Surrogate-model predictions

SiC, Sc_Si–V_Si complex in the +1 charge state, 4H by ML-estimated HSE06 => kinetic barrier to long-range diffusion 6.08 eV
Al2O3, mobile interstitial Au in the +3 charge state, corundum by surrogate HSE06 => kinetic barrier to long-range diffusion 2.85 eV